ML estimates for materials that may not exist (not calculations)

Nb3V2Ge3 (Cmcm) by ML-r2SCAN+rVV10 -> formation energy -0.50 eV per atom
trigonal Sn4SCl6 (P3m1) by ML-r2SCAN+rVV10 -> formation energy -1.04 eV per atom
Ba2Mg3Zn3O8 (Pmmm) by ML-r2SCAN+U -> formation energy -2.42 eV per atom
rhombohedral ZrTaN2 (R-3m) by ML-r²SCAN -> formation energy -1.48 eV per atom